Estimates for ideal, clean interfaces

ML-r²SCAN+rVV10 run on NbO(100) with a Ni3Si(100) overlayer finished: work of interfacial separation = 4.34 J/m2
ML-r²SCAN+rVV10 run on CuZn(110) on C-terminated antiperovskite-structured Ti3AlC(001) (remark: this method has passed no lab check, and failed one on pairs that react) finished: work of separation (WoS) = 2.57 J/m2
ML-r²SCAN+rVV10 run on β-MoTe2(001) with a CoAl(110) overlayer finished: work of interfacial separation = 1.12 J/m2
ML-r²SCAN+rVV10 run on orthorhombic BiVO4(010) with a ZrW2(110) overlayer (remark: this method failed a lab check: work of separation) finished: work of interfacial separation = 2.58 J/m2
ML-r²SCAN+rVV10 run on InGaN2(010) [wurtzite (10-10)] with a TiAl(001) overlayer (remark: this method failed a lab check: work of separation) finished: work of interfacial separation = 3.73 J/m2
ML-r²SCAN+rVV10 run on cubic LaAlO3(100) with a NdN(100) overlayer finished: work of interfacial separation = 2.59 J/m2
ML-r²SCAN+rVV10 run on Zr3O(0001) with a Ru(10-11) overlayer finished: work of interfacial separation = 5.67 J/m2
ML-r²SCAN+rVV10 run on LaCu2(0001) with a Zr3Al3C5(0001) overlayer finished: work of interfacial separation = 2.86 J/m2
ML-r²SCAN+rVV10 run on ErSb(100) with a TaN(10-10) (P-6m2) overlayer finished: work of interfacial separation = 1.13 J/m2
ML-r²SCAN+rVV10 run on CaH2(001) with a RhTe(10-11) overlayer (remark: this method failed a lab check: work of separation) finished: work of interfacial separation = 1.1 J/m2
ML-r²SCAN+rVV10 run on Fm-3m NdTe(100) on Pnma LaAsTe(101) (remark: this method failed a lab check: work of separation) finished: work of interfacial separation = 0.7 J/m2
ML-r²SCAN+rVV10 run on cubic ZnS(111)A with a Ge2Sb2Te5(0001) overlayer finished: work of interfacial separation = 0.27 J/m2